NiMgP in #62 was studied in ML-r2SCAN, quasi-harmonic to first order, where its mean linear thermal expansion at 300 K by r2SCAN equals 15.4 10⁻⁶/K.